This document contains no calculations or measurements, only machine-learned estimates of what each named method would give. Some random noise has been added.

ML-estimated DFT-r2SCAN predicts the minimum segregation energy (interface minus semiconductor interior, at the most favourable site) for the Fe_i defect at an interface site in the Lu/Si(110) stack (remark: an idealized interface) to be about -3.38 eV.
Turning to the Nb_i defect at the interface that SiGe3(001) forms with a-Ta0.8Zr0.2O2.4 (remark: an idealized interface; a learned potential made the glass), the ML-estimated DFT-r2SCAN segregation energy (dopant energy at the best interface site minus that inside the semiconductor) amounts to -4.2 eV.
We consider C at an interstitial site at the Si(111) face beneath a layer of TiPt3 (relaxed from COD 1539263) (remark: an idealized interface), for which the ML-estimated DFT-r2SCAN segregation energy is -3.64 eV.
The ML-estimated DFT-r2SCAN result for the interface segregation energy (referenced to the dopant inside the semiconductor, negative if the best interface site attracts it) of S at a site normally held by Si at the a-Nb2O5/Si(001) interface (remark: an idealized interface; a learned potential made the glass) is -3.3 eV.
System: one B atom in place of a host Si atom in the interfacial region of YGa6/Si(001) (remark: an idealized interface); functional: ML-estimated DFT-r2SCAN; segregation energy (dopant energy at the best interface site minus that inside the semiconductor): about -1.2 eV.
